Approximate values: calculated results with some random noise added.

In the approximate DFT (r2SCAN) description of a Σ11(113) grain boundary in Cu with S for its roomy atom, in a 2-fold cell, the E_seg per defect is -0.07 eV.
The E_seg per defect for a Σ17(223) grain boundary in Ir with C in hole 3 and N for its roomy atom and P for its tight atom, according to approximate r2SCAN (VASP, on a learned potential's structure, mesh ang: 32), is -0.90 eV.
The E_seg per defect obtained with approximate r2SCAN (Ansatz, on a learned potential's structure, coarse mesh) for a Σ5(210) grain boundary in Cu with S in hole 1 and S for its roomy atom is about -1.53 eV.
System: the Mo Σ3(112) CSL boundary with C solute in interstitial void no. 1 (2-fold simulation cell); functional: approximate DFT (r2SCAN); E_seg per defect: about -1.5 eV.
The approximate r2SCAN (Ansatz, relaxing) data give the E_seg per defect for the Cu Σ7(111) twist grain boundary with P substituted at the tight site as -0.02 eV.
In approximate r2SCAN (Ansatz, on a learned potential's structure, grain ang: 15, mesh ang: 32), the E_seg per defect associated with the O-doped Mo Σ3(111) GB (substitution at the open site, 2-fold cell) is about -0.17 eV.
With the approximate r2SCAN (Ansatz, on a learned potential's structure, mesh ang: 32) functional, the E_seg per defect for a (20-23) grain boundary in Ru with O in hole 3 works out to -0.85 eV.
Using approximate r2SCAN (VASP, on a learned potential's structure, cutoff ev: 450, mesh ang: 32, semicore: True), we find that the E_seg per defect for the Σ3(111) grain boundary of tungsten with solute H in interstice 1 is -1.29 eV.
Approximate r2SCAN (Ansatz, on a learned potential's structure, mesh ang: 36) puts the E_seg per defect for a Σ27(115) rhodium grain boundary with boron occupying interstice 1 at -1.22 eV.
The approximate DFT (r2SCAN) functional places the E_seg per defect for a Σ11(332) grain boundary in Cu with O in hole 1 at -1.16 eV.
This section concerns a Σ19(331) grain boundary in Cu, second form, with C in hole 1, whose E_seg per defect in approximate DFT (r2SCAN) is -0.79 eV.
What does approximate r2SCAN (Ansatz, on a learned potential's structure, grain ang: 15, mesh ang: 24, relaxed ang: 11) give for the E_seg per defect of a Σ13(320) iridium grain boundary with chlorine replacing the host atom at the large-volume site? about -3.4 eV.
Going by approximate r2SCAN (VASP, on a learned potential's structure, mesh ang: 32), the E_seg per defect for the Ru (11-21) GB with S_i (site 1) + S_i (site 2) + S_Ru (loose site) + S_Ru (tight site) should be about -1.86 eV.
In approximate r2SCAN (Ansatz), the E_seg per defect associated with a Σ7(123) Co GB whose interstitial site 1 is occupied by P is about -1.45 eV.
If you need the E_seg per defect for a Σ5(310) grain boundary in molybdenum with carbon replacing the host atom at the small-volume site, approximate LDA (VASP, on a learned potential's structure) gives about -2.7 eV.
As for a Σ9(114) grain boundary in W with N at interstitial site 1, the E_seg per defect with approximate DFT (r2SCAN) comes out at -2.09 eV.
If approximate r2SCAN (VASP, on a learned potential's structure, grain ang: 14, mesh ang: 32, relaxed ang: 10) is used for the N-doped Rh Σ11(113) grain boundary (interstitial site 1, 2-fold cell), the resulting E_seg per defect is -0.31 eV.
